# Properties predicted by machine learning for materials that may not exist (not calculations)

ML-hybrid DFT (HSE06) run on Mn4NaI5 (C2/m, No. 12) finished: estimated least direct gap = 3.06 eV